Learned estimates of DFT results for real and hypothetical materials

compound & symmetry & theory & estimated band-gap energy [eV] \\
\hline
Sr2YMn2GaO7 & Ima2 & ML-DFT-HSE06 & 2.25 \\